formula, space group, case, method, remark, result
Sr₄As₂O, P4/mmm, -, ML-r²SCAN+rVV10, -, hole mass 0.62 m_e
Cs₃BeSbTe₄S, Pna2₁, -, ML-r²SCAN+rVV10, -, formation energy -0.88 eV/atom
I-42d AgGaS₂(101) covered by P2₁/m MoTe₂(001), -, -, ML-r²SCAN+rVV10, this method failed a lab check, work of separation 0.30 J/m²
amorphous Fe₄₅Hf₂₇B₂₈, -, -, ML-r2SCAN, a learned potential made the glass, density 10.20 g/cm³
Pnma Rb₂ZnCl₄(001)/P6₃mc ZnO(10-10) heterostructure, -, -, ML-r²SCAN+rVV10 with HSE06 band edges, -, valence offset (film less substrate) -1.50 eV
F-43m ThNiSn(110)/P6₃mc GaN(10-10) heterostructure, -, -, ML-r²SCAN+rVV10 with HSE06 band edges, -, valence offset (film less substrate) 2.04 eV
Sc₂In₃Sn₃ intermetallic, Pmmm, -, ML-r2SCAN, -, bulk modulus 65 GPa
NaIrTl₂H₆ (sodium iridium thallium hydride), Fm-3m, -, ML-r2SCAN, -, hole mass 0.97 m_e
interface between Be₄B and AlGaSb₂(110), -, -, ML-r²SCAN with HSE06 band edges, this method failed a lab check, electron barrier 0.24 eV
Sr₈TiIn₆Si₂Au₂, Fmm2, -, ML-r2SCAN, -, bulk modulus 38.9 GPa
Y₄CuGe₈ (yttrium copper germanide), Pmm2, -, "ML-r²SCAN, quasi-harmonic to first order", -, mean linear thermal expansion at 300 K by r2SCAN 13.5 10⁻⁶/K
"Pmc21 AlGaN2(110) [wurtzite (10-10)] on Pnma Sb2S3(101), fit 3", -, -, ML-r²SCAN+rVV10 with HSE06 band edges, -, valence offset (film less substrate) -1.04 eV
Cmce KO(111) covered by Fd-3m CoAl₂O₄(111), -, -, ML-r²SCAN+rVV10, this method failed a lab check, work of separation 1.27 J/m²
Cs₉Ta₂AsS₁₂, Pnma, (100) surface, ML-r²SCAN+rVV10, -, ionization energy 3.98 eV
Mg4Mn3PdRh7Au, P1, (-112) surface, an ML model of the study of adsorption in HSE06+D4 (starting from r²SCAN's structures), -, adsorption energy of S by HSE06+D4 -2.53 eV
CoNi₂Ir₃ intermetallic, C2/m, -, ML-r2SCAN, -, formation energy 0.03 eV/atom